Neural-network predictions (not simulated directly):

Calculations on La2O3 (space group Ia-3) with ML-r2SCAN with spin–orbit coupling yield a SOC-induced conduction-band spin splitting of 0.0 meV. Calculations on K3BiBr6 (space group P42/m, No. 84) with ML-r2SCAN+rVV10 yield a total magnetic moment per atom of 0.000 Bohr magnetons per atom. With ML-r2SCAN, we obtain for La4Zr16Si3Pt (space group P4/mmm, No. 123) a ħω_p,min of 1.84 eV. With ML-r2SCAN, we obtain for YCu2CGe (space group Amm2, No. 38) an ε_2 at 2 eV excluding the intraband (Drude) term of 13.3. Calculations on Ca3Ir2O5(OH)4 (space group P31m, No. 157) (at T = 300 K) with ML-r2SCAN+rVV10 yield a percentage contribution of four-phonon processes to the scattering of heat-carrying phonons of 12.6. Calculations on La2Pd2Mo6Ge (space group Amm2) with ML-r2SCAN yield a ⟨ε_2^inter⟩ (800–2500 nm) of 51.3. With ML-r2SCAN, we obtain for Mg2Ta2O7 (space group P-1) a Fröhlich coupling constant α for electrons of 4.3. Calculations on Mg2Zn2TeO3 (space group C2) with ML-r2SCAN+rVV10 yield an energy separation between the two lowest conduction bands of 2.39 eV. With ML-r2SCAN, we obtain for Ca9Np2TaH6N9 (space group Pbca, No. 61) an energy separation between the two lowest conduction bands of 0.00 eV. With ML-r2SCAN, we obtain for Li2YAl2Ga3H20 (space group Pna21) a sub-gap reflectivity R of 0.088. Calculations on La3PdZn2Sn3 (space group P-62m, No. 189) with ML-r2SCAN yield a R at the reflectance dip of 49.7 %. Calculations on Ba2Zn (space group I4/mmm, No. 139) with ML-r2SCAN yield a V/N of 42.4 Å^3/atom.